Surrogate-model predictions

compound  system  functional  remark  triple acceptor level (2-/3-) above E_v [eV]
4H-SiC  Cl_Si-V_Si complex  surrogate hybrid DFT (HSE06)  shallow levels aren't counted  3.08